- monoclinic TaAs2(100)/monoclinic GdTaO4(11-1): ML-r2SCAN+rVV10 with HSE06 band edges (remark: this method failed a lab check; 4f levels left out) electron barrier 1.8 eV
- tetragonal Y2BiO2(101)/cubic La2O3(110): ML-r2SCAN+rVV10 with HSE06 band edges (remark: this method failed a lab check) electron barrier 1.5 eV
- cubic YMg(100)/cubic Rb2O(111): ML-r2SCAN+rVV10 with HSE06 band edges (remark: this method failed a lab check) electron barrier 1.5 eV
- Pm-3m RuAl(100) on R-3c Al2O3(0001), fit 2: ML-r2SCAN+rVV10 with HSE06 band edges (remark: this method failed a lab check) electron barrier 4.4 eV
- monoclinic Ta2Te3(20-1)/cubic ZnAl2O4(110): ML-r2SCAN+rVV10 with HSE06 band edges (remark: this method failed a lab check) electron barrier 2.8 eV
- cubic RuAl(100)/triclinic Bi4O7(010): ML-r2SCAN+rVV10 with HSE06 band edges (remark: this method failed a lab check) electron barrier 0.5 eV
- cubic ScAl3(100)/rhombohedral NaLuS2(10-14), fit 2: ML-r2SCAN+rVV10 with HSE06 band edges (remark: this method failed a lab check) electron barrier 0.6 eV
- cubic Pt(110)/hexagonal MoSe2(0001): ML-r2SCAN+rVV10 with HSE06 band edges (remark: this method failed a lab check) electron barrier 0.7 eV
- Pm-3n W(110) on Pmc21 AlGaN2(010) [wurtzite (10-10)]: ML-r2SCAN+rVV10 with HSE06 band edges (remark: this method failed a lab check) electron barrier 1.7 eV
- orthorhombic PtSi(100)/tetragonal CsN3(112): ML-r2SCAN+rVV10 with HSE06 band edges (remark: this method failed a lab check) electron barrier 2.4 eV
- hexagonal YSi2(10-10)/cubic CdF2(111), fit 2: ML-r2SCAN+rVV10 with HSE06 band edges (remark: this method failed a lab check) electron barrier 0.3 eV
- tetragonal CuAu(001)/orthorhombic Ca2GeO4(010): ML-r2SCAN+rVV10 with HSE06 band edges (remark: this method failed a lab check) electron barrier 1.1 eV
- cubic Ta(110)/tetragonal CuInSe2(110): ML-r2SCAN+rVV10 with HSE06 band edges (remark: this method failed a lab check) electron barrier -0.3 eV
- cubic LuIr2(111)/monoclinic ZrO2(110), fit 2: ML-r2SCAN+rVV10 with HSE06 band edges (remark: this method failed a lab check) electron barrier 1.2 eV
- tetragonal MoO2(100)/trigonal SiO2(10-10): ML-r2SCAN+rVV10 with HSE06 band edges (remark: this method failed a lab check) electron barrier 3.9 eV
- I4/mcm CuAl2(110) on Fm-3m AgBr(100): ML-r2SCAN+rVV10 with HSE06 band edges (remark: this method failed a lab check) electron barrier 0.9 eV
- cubic ScPt3(100)/rhombohedral CaSnF6(01-12): ML-r2SCAN+rVV10 with HSE06 band edges (remark: this method failed a lab check) electron barrier 1.0 eV
- Cmcm CrB(010) on P41212 SiO2(101): ML-r2SCAN+rVV10 with HSE06 band edges (remark: this method failed a lab check) electron barrier 3.0 eV
- cubic NdCd(100)/tetragonal Cu2ZnSiTe4(001): ML-r2SCAN+rVV10 with HSE06 band edges (remark: this method failed a lab check; 4f levels left out) electron barrier 0.6 eV
- hexagonal HfB2(0001)/cubic SnO2(111): ML-r2SCAN+rVV10 with HSE06 band edges (remark: this method failed a lab check) electron barrier -0.5 eV
- Pnma Ir3Si4(100) on I4/mmm Pr2O2Te(101): ML-r2SCAN+rVV10 with HSE06 band edges (remark: this method failed a lab check; 4f levels left out) electron barrier 1.0 eV
- P42/mnm IrO2(110) on P42/mnm FeGa3(101), fit 2: ML-r2SCAN+rVV10 with HSE06 band edges (remark: this method failed a lab check) electron barrier 0.4 eV
- cubic MgAu(110)/orthorhombic CaH2(011): ML-r2SCAN+rVV10 with HSE06 band edges (remark: this method failed a lab check) electron barrier 1.4 eV
- cubic FeCo(110)/monoclinic ZrS3(001): ML-r2SCAN+rVV10 with HSE06 band edges (remark: this method failed a lab check) electron barrier 0.2 eV
- cubic VTc(110)/trigonal BaMg2Sb2(10-11): ML-r2SCAN+rVV10 with HSE06 band edges (remark: this method failed a lab check) electron barrier 0.2 eV
- hexagonal Cd(0001)/HfO2(110) (Pca2_1): ML-r2SCAN+rVV10 with HSE06 band edges (remark: this method failed a lab check) electron barrier 2.2 eV
- tetragonal Mo2N(001)/tetragonal InGaAs2(100) [zincblende (110)]: ML-r2SCAN+rVV10 with HSE06 band edges (remark: this method failed a lab check) electron barrier 0.1 eV
- hexagonal ScB2(0001)/tetragonal ZnAl2Te4(100): ML-r2SCAN+rVV10 with HSE06 band edges (remark: this method failed a lab check) electron barrier 1.4 eV
- orthorhombic ZrSi2(021)/tetragonal SnO(001), fit 2: ML-r2SCAN+rVV10 with HSE06 band edges (remark: this method failed a lab check) electron barrier -0.1 eV
- hexagonal Ti3Al(0001)/cubic ScPtSb(110): ML-r2SCAN+rVV10 with HSE06 band edges (remark: this method failed a lab check) electron barrier 0.8 eV
- tetragonal WSi2(001)/rhombohedral InBO3(10-14): ML-r2SCAN+rVV10 with HSE06 band edges (remark: this method failed a lab check) electron barrier 0.8 eV
- monoclinic TaSb2(20-1)/tetragonal SnO(001): ML-r2SCAN+rVV10 with HSE06 band edges (remark: this method failed a lab check) electron barrier 0.0 eV